{"formula": "VCrSb2", "sg": "P-3m1", "xc": "ML-r2SCAN", "D(E_F) [per eV per atom]": 0.352}
{"formula": "triclinic C28H40PtO2Mo2", "sg": "P-1", "xc": "ML-r²SCAN+SOC", "conduction-band spin splitting [meV]": 0.0}
{"formula": "rhombohedral Ta2TcNi3", "sg": "R-3m", "xc": "ML-r2SCAN", "absorption cross section per unit volume of a small sphere in water from 400 to 700 nm [μm²/μm³]": 11.2}
{"formula": "Sr2HfMoO6", "sg": "P21/c", "xc": "ML-r²SCAN+U", "largest gap in the vibrational density of states (VDOS) [1/cm]": 87}
{"formula": "monoclinic TaIn3O8", "sg": "Cm", "case": "T = 300 K", "xc": "ML-r²SCAN+U", "lattice thermal conductivity (k_L) [W/m·K]": 3.28}
{"formula": "orthorhombic Hf5Al5V12CuSb", "sg": "Amm2", "xc": "ML-r2SCAN", "first (lowest) plasmon energy [eV]": 17.9}
{"formula": "orthorhombic Y2ZnAl3", "sg": "Pmm2", "xc": "ML-r2SCAN", "maximum ρλ over the transport axes [×10⁻¹⁶ Ω m²]": 20.3}
{"formula": "monoclinic Al(SO4)F", "sg": "C2/c", "xc": "ML-r2SCAN", "ω_LO,max [1/cm]": 1318}
{"formula": "SrAuIn", "sg": "Pnma", "xc": "ML-r2SCAN", "vibrational contribution to the free energy at 298 K [meV atom⁻¹]": -69}
{"formula": "InHS", "sg": "Pnnm", "xc": "ML-r²SCAN+rVV10", "hole mass parallel to the c-axis [m₀]": 0.98}
{"formula": "Pt(111) on Sc-ended ScB2(11−21) (aluminium diboride structure)", "xc": "ML-r²SCAN+rVV10", "remark": "this method failed a lab check", "θ_c [degrees]": 7}
{"formula": "monoclinic Mg4SrO5", "sg": "C2/m", "case": "(2 0 1) facet", "xc": "ML-r2SCAN", "estimated surface bandgap E_g [eV]": 3.41}
{"formula": "tetragonal Eu4Pt3H12", "sg": "P4/mmm", "xc": "ML-r2SCAN", "abs((N_↑ − N_↓)/(N_↑ + N_↓)) at E_F [%]": 39.2}
{"formula": "monoclinic La2NiGeO6", "sg": "P2_1/c", "case": "T = 300 K", "xc": "ML-r²SCAN+U", "four-phonon percentage of the total scattering rate of heat-carrying phonons": 6.1}
{"formula": "orthorhombic LaRhSe2", "sg": "Cmcm", "xc": "ML-r2SCAN", "second-order elastic constant C66 [GPa]": 27.1}
{"formula": "rhombohedral YHI2", "sg": "R3m", "xc": "ML-r2SCAN", "r²SCAN bandgap excluding SOC [eV]": 3.21}